Formula  Space group  Method  ħω_p [eV]
Ba8Rh2Au  P4/mbm, no. 127  ML-r²SCAN  1.75
Hf2IrSi2  Immm, no. 71  ML-r²SCAN  3.79
CoPd3S  R-3c, no. 167  ML-r²SCAN  2.88
YAgF  P4/nmm  ML-r²SCAN  3.98